Compound  Space group  Case  Functional  Remark  Result
amorphous Se-As (7 at.% As, balance Se)  -  -  ML-r2SCAN  a learned potential made the glass  static relative permittivity 8.5
amorphous Nb12.7Zr10.2Si6.7Al5.6O46.7N18.1  -  -  ML-r2SCAN with HSE06's shift  a learned potential made the glass; this method failed a lab check  predicted optical band gap (Tauc) 3.43 eV
In0.625Ga0.375As0.375P0.625–Al0.4375Ga0.5625As0.75Sb0.25 heterointerface, coherently strained to (001)-oriented GaAs  -  -  ML-HSE06 with spin–orbit coupling  this method failed a lab check  CBO (Al0.4375Ga0.5625As0.75Sb0.25 − In0.625Ga0.375As0.375P0.625) 0.51 eV
RbIrIO6  P312, No. 149  Rb vacancy diffusion, ion charge: 3, path: the easiest  ML-r2SCAN on a learned potential's paths  -  migration barrier E_m 0.96 eV
Bi-B-Cu-Ti glass (15 at.% B, 15 at.% Cu and 4 at.% Ti, balance Bi)  -  -  ML-r2SCAN  a learned potential made the glass  energy of formation ΔE_f 0.16 eV atom⁻¹
LiBi3  Imm2  (100) surface  ML-RPBE  -  DFT-RPBE HCOO adsorption energy -1.30 eV
RbCO2N3  P21/c  -  ML-r2SCAN  -  electron effective mass 16.6 mₑ
RaIn2O4  P21/m  -  ML-r2SCAN  without LO-TO splitting  ω_max(Γ) 549 1/cm
B12H8N2O5  P21, No. 4  -  ML-r2SCAN+rVV10  -  effective mass of a hole (m*_h) 7.3 mₑ
Cs2PdCl4  P4/mmm  -  ML-r2SCAN+rVV10  -  effective mass of a hole (m*_h) 8.3 mₑ
α-Al  -  dilute limit of Ge doping  ML-r2SCAN  -  solution energy relative to the elemental solute 0.68 eV
TiInCoPt  Pmmm, No. 47  -  ML-r2SCAN  -  shear modulus G 69 GPa